{"formula": "Ti4InGaN2", "sg": "Cmmm", "xc": "ML-r²SCAN", "bulk modulus K [GPa]": 159}
{"formula": "CoAlB", "sg": "#11", "xc": "ML-r²SCAN", "E_form [eV atom⁻¹]": -0.3}
{"formula": "Te0.47La0.25Zn0.18S0.1 glass", "xc": "ML-r²SCAN with HSE06's shift", "remark": "a learned potential made the glass; this method failed a lab check", "predicted optical band gap E_g from the Tauc plot [eV]": 1.8}
{"formula": "MgSnAs2", "sg": "#122", "xc": "ML-r²SCAN", "remark": "without LO-TO splitting", "highest optical phonon frequency at Γ [1/cm]": 289}
{"formula": "amorphous In49Se44S7", "xc": "ML-r²SCAN+rVV10", "remark": "a learned potential made the glass", "gravimetric density [g cm⁻³]": 5.7}
{"formula": "Am3AlO", "sg": "#221", "xc": "ML-r²SCAN+rVV10", "predicted band gap [eV]": 0.0}
{"formula": "Gd2Ni3", "sg": "#129", "xc": "ML-r²SCAN", "predicted band gap [eV]": 0.0}
{"formula": "monolayer MoSe2 on Zr(0001)", "xc": "ML-r²SCAN+rVV10", "work per unit area to rigidly separate the interface [J m⁻²]": 2.2}
{"formula": "Zn2MoO4(TiO3)", "sg": "#4", "xc": "ML-HSE06", "predicted band gap [eV]": 4.5}
{"formula": "Sr3Hf2O7", "sg": "#139", "xc": "ML-r²SCAN0", "electronic contribution to the dielectric constant": 3.5}
{"formula": "CaCoGe (111)", "sg": "#129", "xc": "ML-r²SCAN", "surface energy σ [J m⁻²]": 1.0}
{"formula": "LiNbCrB6 (10-10)", "sg": "#194", "xc": "ML-r²SCAN", "r2SCAN-calculated fluorine adsorption energy ΔE_F [eV]": -2.0}
{"formula": "Cu3Mo2O8(OH)2", "sg": "#2", "xc": "ML-r²SCAN", "modulus of rigidity [GPa]": 25}
{"formula": "Hf3Si (130)", "sg": "#82", "xc": "ML-r²SCAN", "WF [eV]": 3.7}
{"formula": "In0.8125Al0.1875As0.25P0.75/In0.9375Al0.0625As0.1875P0.8125 heterostructure (substrate: InP(001))", "xc": "ML-HSE06 + SOC", "remark": "this method failed a lab check", "valence band offset of In0.8125Al0.1875As0.25P0.75 with respect to In0.9375Al0.0625As0.1875P0.8125 [eV]": 0.0}
{"formula": "Mg2Ho2Te5", "sg": "#164", "xc": "ML-r²SCAN and r²SCAN+rVV10", "static dielectric constant ε_0": 17}
{"formula": "ordered Ba1.5Sr0.5ZnWO6", "sg": "#160", "case": "scandium at the zinc position (Sc_Zn)", "xc": "ML-HSE06", "remark": "further charges may be stable", "donor level (+/0) above E_v [eV]": 4.0}
{"formula": "K6HgSe4", "sg": "P-62m", "xc": "ML-HSE06", "predicted band gap [eV]": 2.2}
{"formula": "V3Pd13PtAu7", "sg": "#6", "xc": "ML-r²SCAN", "predicted band gap [eV]": 0.0}
{"formula": "Ag2ZnSiO4", "sg": "Pmn21", "case": "Ag vacancy", "xc": "ML-r²SCAN with HSE06 band edges", "remark": "further charges may be stable", "acceptor level (0/−) above E_v [eV]": 0.9}
{"formula": "SrCaCdSe3", "sg": "#119", "xc": "ML-r²SCAN+rVV10", "electron effective mass m* [m0]": 0.27}
{"formula": "In0.9375Ga0.0625As0.9375Sb0.0625/GaAs0.0625Sb0.9375 on GaSb(110)", "xc": "ML-HSE06 + SOC", "remark": "this method failed a lab check", "conduction band offset of GaAs0.0625Sb0.9375 with respect to In0.9375Ga0.0625As0.9375Sb0.0625 [eV]": 0.8}
{"formula": "In0.125Al0.6875Ga0.1875P/AlxGa1−xP (x = 0.25) heterostructure (substrate: GaAs(001))", "xc": "ML-HSE06 + SOC", "remark": "this method failed a lab check", "conduction band offset of Al0.25Ga0.75P with respect to In0.125Al0.6875Ga0.1875P [eV]": 0.1}
{"formula": "Nb3Ge (110) [Pm-3n]/Y2MoO6 (110) [C2/c] stack", "xc": "ML-r²SCAN+rVV10 with HSE06 band edges", "remark": "this method failed a lab check", "electron injection barrier [eV]": 0.3}